crystal & functional & remark & predicted optical band gap (Tauc) [eV] \\
\hline
melt-quenched amorphous B–Zr–Ge–P–O (18.8 at.% B, 9.4 at.% Zr, 6.1 at.% Ge, 1.8 at.% P and 63.8 at.% O) & ML-r2SCAN with HSE06's shift & a learned potential made the glass; this method failed a lab check & 5.8 \\